Estimates, from a fitted model

For each compound: ML-estimated high-frequency dielectric constant; ML-estimated static dielectric constant
TbSc0.8Y0.2O3: 4.18 23
Zn1.365Mg1.365Al0.18N2 [No. 206]: 4.97 12
CsSe2Sr: 4.35 9
NdFeTe3: 15.9 23
CeYO3: 3.89 21
Br2O2Sr2Zn [No. 139]: 3.68 11
Nd4Ge3O12: 3.76 15
Ba0.94Sr0.06Br2: 3.27 9